Learned estimates of DFT results for materials that may not exist (not first-principles results):

We ran ML-r2SCAN+rVV10 on amorphous Sn₂₄Si₉Te₄₅Se₂₂ (at.%) (remark: a learned potential made the glass) and found that its density (d) is 5.26 g/cm³.

We ran ML-r2SCAN meta-GGA on amorphous Fe₇₈Ti₁₇Si₅ (at.%) (remark: a learned potential made the glass) and found that its density (d) is 6.95 g/cm³.

When amorphous Sr73Zr27 oxide is calculated with ML-r2SCAN+rVV10 (remark: a learned potential made the glass), the density (d) is 4.63 g/cm³.

We ran ML-r2SCAN+rVV10 on amorphous La₂O₃–HfO₂–ZrO₂ (49.3 mol% La₂O₃, 26.9 mol% HfO₂, 23.9 mol% ZrO₂) (remark: a learned potential made the glass) and found that its density (d) is 6.66 g/cm³.

We ran ML-r2SCAN+rVV10 on amorphous In₂O₃-Ga₂O₃-SnO₂ (molar ratio 59:31.4:9.5) (remark: a learned potential made the glass) and found that its density (d) is 6.41 g/cm³.

We ran ML-r2SCAN meta-GGA on amorphous Ti₂₅Cu₂₅Ge₂₀N₃₀ (at.%) (remark: a learned potential made the glass) and found that its density (d) is 5.80 g/cm³.

We ran ML-r2SCAN+rVV10 on amorphous Ga₉Ge₂₇Sb₁₀Te₅₄ (at.%) (remark: a learned potential made the glass) and found that its density (d) is 5.55 g/cm³.

We ran ML-r2SCAN+rVV10 on amorphous ZrO₂–SiO₂ (55 mol% ZrO₂, 45 mol% SiO₂) (remark: a learned potential made the glass) and found that its density (d) is 3.97 g/cm³.

We ran ML-r2SCAN+rVV10 on amorphous Ta₂O₅–Nb₂O₅–Bi₂O₃–TiO₂ (43.6 mol% Ta₂O₅, 24.5 mol% Nb₂O₅, 13.6 mol% Bi₂O₃, 18.2 mol% TiO₂) (remark: a learned potential made the glass) and found that its density (d) is 6.53 g/cm³.

We ran ML-r2SCAN+rVV10 on amorphous NbO₀.₇₇N₁.₁₅ (remark: a learned potential made the glass) and found that its density (d) is 5.05 g/cm³.

When amorphous SiO₂–Nb₂O₅–BaO (62.6 mol% SiO₂, 22.7 mol% Nb₂O₅, 14.7 mol% BaO) is calculated with ML-r2SCAN+rVV10 (remark: a learned potential made the glass), the density (d) is 3.48 g/cm³.

When amorphous Al34Se66 is calculated with ML-r2SCAN+rVV10 (remark: a learned potential made the glass), the density (d) is 3.89 g/cm³.

We ran ML-r2SCAN+rVV10 on amorphous Ta59B30Ti7Ge4 oxide (remark: a learned potential made the glass) and found that its density (d) is 5.87 g/cm³.

When amorphous Si₀.₉₁Y₀.₀₉O₁.₀₂N₀.₆₂ is calculated with ML-r2SCAN+rVV10 (remark: a learned potential made the glass), the density (d) is 2.90 g/cm³.

When amorphous Sb4Te80S16 is calculated with ML-r2SCAN+rVV10 (remark: a learned potential made the glass), the density (d) is 5.38 g/cm³.

We ran ML-r2SCAN+rVV10 on amorphous HfO₂–GeO₂–La₂O₃ (90.4 mol% HfO₂, 8.1 mol% GeO₂, 1.5 mol% La₂O₃) (remark: a learned potential made the glass) and found that its density (d) is 9.00 g/cm³.

When amorphous SnO₂-TiO₂ (molar ratio 82:18) is calculated with ML-r2SCAN+rVV10 (remark: a learned potential made the glass), the density (d) is 6.16 g/cm³.

We ran ML-r2SCAN meta-GGA on amorphous Fe₆₇Ir₁₄P₁₉ (at.%) (remark: a learned potential made the glass) and found that its density (d) is 9.16 g/cm³.

We ran ML-r2SCAN+rVV10 on amorphous Ge₂₀Te₇₆Se₄ (at.%) (remark: a learned potential made the glass) and found that its density (d) is 5.39 g/cm³.

When amorphous Ag₁₆Ge₃₁Si₁₇Se₃₆ (at.%) is calculated with ML-r2SCAN+rVV10 (remark: a learned potential made the glass), the density (d) is 5.19 g/cm³.

We ran ML-r2SCAN+rVV10 on amorphous SnO₂–SiO₂–In₂O₃ (78.9 mol% SnO₂, 15.8 mol% SiO₂, 5.3 mol% In₂O₃) (remark: a learned potential made the glass) and found that its density (d) is 5.98 g/cm³.

We ran ML-r2SCAN+rVV10 on amorphous Bi₀.₈₂B₀.₁₈O₀.₆N₀.₆ (remark: a learned potential made the glass) and found that its density (d) is 7.47 g/cm³.

We ran ML-r2SCAN meta-GGA on amorphous Fe₆₆W₇Ta₂B₂₅ (at.%) (remark: a learned potential made the glass) and found that its density (d) is 8.80 g/cm³.

When amorphous Sn₀.₇₆Mg₀.₂₄O₁.₃₅N₀.₂₈ is calculated with ML-r2SCAN+rVV10 (remark: a learned potential made the glass), the density (d) is 6.01 g/cm³.

We ran ML-r2SCAN meta-GGA on amorphous Ni64Ti17N19 (remark: a learned potential made the glass) and found that its density (d) is 7.45 g/cm³.

We ran ML-r2SCAN+rVV10 on amorphous Ge₁₃Sb₁₄Se₇₃ (at.%) (remark: a learned potential made the glass) and found that its density (d) is 4.56 g/cm³.

When amorphous Zn57Hf18Sn16As9 oxide is calculated with ML-r2SCAN+rVV10 (remark: a learned potential made the glass), the density (d) is 6.56 g/cm³.

We ran ML-r2SCAN+rVV10 on amorphous ZrO₂–Ta₂O₅–Bi₂O₃–La₂O₃ (49.6 mol% ZrO₂, 18.8 mol% Ta₂O₅, 16.5 mol% Bi₂O₃, 15 mol% La₂O₃) (remark: a learned potential made the glass) and found that its density (d) is 7.08 g/cm³.

We ran ML-r2SCAN+rVV10 on amorphous Ge₂₈Te₂₅Se₄₇ (at.%) (remark: a learned potential made the glass) and found that its density (d) is 4.59 g/cm³.

We ran ML-r2SCAN+rVV10 on amorphous Sc₂O₃–ZrO₂ (43.9 mol% Sc₂O₃, 56.1 mol% ZrO₂) (remark: a learned potential made the glass) and found that its density (d) is 4.60 g/cm³.

We ran ML-r2SCAN meta-GGA on amorphous Si50Co19Ti25Cu6 (remark: a learned potential made the glass) and found that its density (d) is 5.20 g/cm³.

We ran ML-r2SCAN+rVV10 on amorphous Si75B25 oxynitride with 30% N (remark: a learned potential made the glass) and found that its density (d) is 2.34 g/cm³.